Surrogate-model predictions

- wurtzite GaN, Cd on Ga's site next to Te on N's site: ML-estimated HSE06 binding energy (attraction positive) for Cd_Ga(0) + Te_N(+1) → Cd_Ga–Te_N(+1) 1.13 eV
- bixbyite In2O3, S on O's site next to Si on O's site: estimated HSE06 binding energy for E_F pinned at the conduction band's bottom 0.71 eV
- monoclinic HfO2, Li_i-N_i complex: surrogate HSE06 binding energy in the neutral charge state 3.49 eV
- 4H-SiC, Ni atom occupying a Si site next to a Cl interstitial: estimated HSE06 stabilization energy of the pair in Ni_Si(-2) + Cl_i(+1) → Ni_Si–Cl_i(-1) 2.02 eV
- monoclinic ZrO2 [P21/c], vacancy of O next to interstitial Cr: ML-estimated HSE06 binding energy for E_F pinned at mid-gap 0.12 eV
- silicon, Zn_Si-Cl_i complex: estimated HSE06 fixed-charge binding energy (q = +1) 1.24 eV
- sinoite (Si2N2O), Sr substituting for Si in the first coordination shell of the In_Si substitutional defect: ML-HSE06 binding energy of the complex formed via In_Si(-1) + Sr_Si(0) → In_Si–Sr_Si(-1) 0.6 eV
- alpha-Al2O3, O-on-Al antisite adjacent to interstitial vanadium: ML-HSE06 Eb for (O_Al-vanadium_i)^{3+} from O_Al^{+} + vanadium_i^{2+} (isolated defects minus complex) 1.25 eV